Machine-learning estimates, not calculations

| Crystal | Theory | Remark | Interface separation energy [J m⁻²] |
|---|---|---|---|
| PtGe$_2$(110) deposited on TaAs(101) | estimated r2SCAN+rVV10 | - | 2.2 |
| Mg$_2$Ge(110) deposited on Bi$_2$Sn$_2$O$_7$(110) | estimated r2SCAN+rVV10 | - | 1.6 |
| WC(11$\bar{2}$0) deposited on V$_3$B$_2$(100) | estimated r2SCAN+rVV10 | - | 5.2 |
| V$_2$AlC(0001) deposited on ZrIr$_3$(100) | estimated r2SCAN+rVV10 | - | 6.4 |
| Mo(110) deposited on TiRu(110) | estimated r2SCAN+rVV10 | - | 6.1 |
| Ru$_2$B$_3$(10$\bar{1}$1) deposited on Ag(111) | estimated r2SCAN+rVV10 | - | 2.7 |
| WSi$_2$(110) deposited on Ag$_2$ZnSnS$_4$(001) | estimated r2SCAN+rVV10 | this method failed a lab check: work of separation | 1.3 |
| ZrB$_{12}$(110) deposited on Ca$_2$ZnN$_2$(001) | estimated r2SCAN+rVV10 | this method failed a lab check: work of separation | 2.3 |